crystal & symmetry & functional & result \\
\hline
Fe2In2Ga3 & C2/m & ML-DFT (r2SCAN) & average interband ε₂ between 800 and 2500 nm 40.1 \\
CuZn2SnS4 & I-42m & ML-r2SCAN+rVV10 & reflectance trough wavelength 560 nm \\